Machine-learning estimates for known or invented materials:

1. Cs3Y2ScSe6 in C2/m: ML-DFT-r2SCAN estimated Eg 2.06 eV
2. CaGa2Se4 in Fddd, Cu_Ga defect: ML-r²SCAN with HSE06 band edges (remark: further charges may be stable) ε(-1/0) − Ev 0.97 eV
3. Pbcm TlF(100) on P-3m1 CaCd2As2(0001): ML-r²SCAN+rVV10 with HSE06 band edges valence-band offset (TlF minus CaCd2As2) -2.67 eV
4. P21/m Pt6Si5(001) on F-43m GaSb(110): ML-r²SCAN+rVV10 with HSE06 band edges (remark: this method failed a lab check) n-SBH 0.51 eV
5. single-layer SnS on a Cd (0001) electrode: ML-r²SCAN+rVV10 Wad (unrelaxed) 0.52 J m-2
6. SrBe4SnO7 in P6_3mc: ML-r²SCAN+rVV10 static dielectric constant 10.6
7. Tl(0001) on MgTiO3(0001) (ilmenite structure): ML-r²SCAN+rVV10 with HSE06 band edges n-SBH 1.63 eV
8. amorphous Zn62B25W13 oxide: ML-r²SCAN with HSE06's shift (remark: a learned potential made the glass; this method failed a lab check) estimated Tauc-plot optical bandgap 3.99 eV
9. Hf6Fe5Ir in P4_332: ML-DFT-r2SCAN unscreened plasma frequency 3.06 eV
10. Zr2Si on BeTe(001): ML-r²SCAN with HSE06 band edges (remark: this method failed a lab check) n-SBH 1.59 eV
11. (10-14)-oriented Li12Mg3Ni6Te10S5 surface in R-3: ML-DFT-r2SCAN surface energy per unit area 0.41 J m-2
12. V15FeBiO7 in P2_12_12_1: ML-DFT-r2SCAN shear elastic modulus 97 GPa
13. CaRhZn2 in Pnma, interchange of one Ca atom and one Rh atom, charge: 0: ML-DFT-r2SCAN site-exchange energy for two neighboring atoms 2.21 eV
14. LiTaMoO6 in R3: ML-DFT-r2SCAN estimated Eg 3.22 eV
15. Sn (100) on top of IrO2 (101): ML-r²SCAN+rVV10 (remark: this method failed a lab check) work of separation 1.98 J m-2
16. Cd2SbBr in I-42d: ML-DFT-r2SCAN estimated Eg 0.90 eV
17. (01-18)-oriented ThPt12 surface in R-3m: ML-DFT (LDA) surface energy per unit area 1.85 J m-2
18. (0001)-oriented Ra3InN3 surface in P6_3/m: ML-DFT-r2SCAN IP 2.80 eV
19. C12H16N2OS in P-1: ML-r²SCAN+rVV10 estimated Eg 3.20 eV
20. Si-Mg-O glass (cation ratio Si:Mg = 97:3): ML-DFT-HSE06 (remark: a learned potential made the glass) estimated bandgap energy with band tails included 6.18 eV
21. amorphous SiO2/HfO2 stack with an oxide layer whose cations are 50% actinium and 50% cerium: ML-DFT-r2SCAN (remark: a learned potential made the glass; this method failed a lab check; the HfO2 is largely crystalline) Vt shift -0.540 V
22. Li5SbS4Cl2 in Amm2: ML-DFT-r2SCAN estimated Eg 2.62 eV
23. TiN (001) on top of CaO (001): ML-r²SCAN+rVV10 (remark: this method failed a lab check) work of separation 0.63 J m-2
24. interface between RhO2 and H-terminated diamond (110): ML-DFT-r2SCAN interface energy E_int 0.63 J m-2